Estimated by a model fitted to DFT

Formula  Space group  System  Method  Neutral complex dissociation energy [eV]
monoclinic HfO2  P21/c  Na atom at an interstitial site beside W replacing a Hf atom  ML-estimated HSE06  1.14